Surrogate-model predictions

crystal	functional	remark	work of separation [J/m^2]
P63/mmc MnSb(10-10) on Imm2 Cu2GeTe3(010)	ML-predicted r2SCAN+rVV10	-	1.15
Fm-3m Au(110) on Pm-3m NbIr3(110)	ML-predicted r2SCAN+rVV10	-	3.42
Na(110) on LaPO4(001) (monazite structure)	ML-predicted r2SCAN+rVV10	this method failed a lab check: a work of adhesion's change between two substrates	0.65
film of tin (100) (I4$_1$/amd) on copper (100) (Fm$\bar{3}$m)	ML-predicted r2SCAN+rVV10	-	2.06
film of cobalt monosilicide (100) (P2$_1$3) on SrTl (100) (Pm$\bar{3}$m)	ML-predicted r2SCAN+rVV10	-	2.04
film of scandium antimonide (100) (Fm$\bar{3}$m) on niobium diantimonide (001) (C2/m)	ML-predicted r2SCAN+rVV10	-	1.59
film of YMg (100) (Pm$\bar{3}$m) on terbium nitride (100) (Fm$\bar{3}$m)	ML-predicted r2SCAN+rVV10	this method failed a lab check: work of separation	2.13
film of platinum (110) (Fm$\bar{3}$m) on RbTmS$_2$ (10$\bar{1}$4) (R$\bar{3}$m)	ML-predicted r2SCAN+rVV10	this method failed a lab check: work of separation	1.73